Predictions of a model fitted to DFT for known or invented materials:

[ML-r²SCAN+rVV10 on a learned potential's paths] Bi2OS2 in P4/nmm, Bi migration by the interstitial mechanism, charge: 3, path: the easiest: migration barrier = 0.8 eV
[ML-r²SCAN on a learned potential's paths] AgAl9P4Se8 in C2, phosphorus vacancy (Vac_P) diffusion, ion charge: 1, path: the easiest: migration barrier = 1.8 eV
[ML-r²SCAN on a learned potential's paths] LiNb3O8 in C2/c, lithium diffusing interstitially, ion charge: 1, path: the easiest: migration barrier = 0.6 eV
[ML-r²SCAN on a learned potential's paths] Cs2CdZn2S4 in C2/m, cesium diffusing interstitially, ion charge: 1, path: the easiest: migration barrier = 0.2 eV
[ML-r²SCAN on a learned potential's paths] Sr2HfO4 in Pbam, strontium vacancy (Vac_Sr) diffusion, ion charge: 2, path: the easiest: migration barrier = 0.7 eV
[ML-HSE06 on a learned potential's paths] Mg5Ag2Sb4 in P-42m, antimony diffusing interstitially, path: the easiest: migration barrier = 0.5 eV
[ML-HSE06 on a learned potential's paths] Mg3As2 in Ia-3, magnesium diffusing interstitially, ion charge: 2, path: the easiest: migration barrier = 1.1 eV
[ML-r²SCAN on a learned potential's paths] Ba2CuTeO6 in C2/m, tellurium diffusing interstitially, ion charge: 1, path: the easiest: migration barrier = 0.9 eV
[ML-HSE06 on a learned potential's paths] AlGeTe3 in P-31m, aluminum vacancy (Vac_Al) diffusion, ion charge: 2, path: the easiest: migration barrier = 1.2 eV
[ML-HSE06 on a learned potential's paths] Cs3BS3 in R-3c, boron vacancy (Vac_B) diffusion, ion charge: 2, path: the easiest: migration barrier = 0.9 eV
[ML-r²SCAN on a learned potential's paths] AgMg2AlTe4 in I-42m, silver diffusing interstitially, ion charge: 1, path: the easiest: migration barrier = 0.2 eV
[ML-r²SCAN on a learned potential's paths] CrVS in P213, sulfur vacancy (Va_S) diffusion, ion charge: -2, path: the easiest: migration barrier = 1.9 eV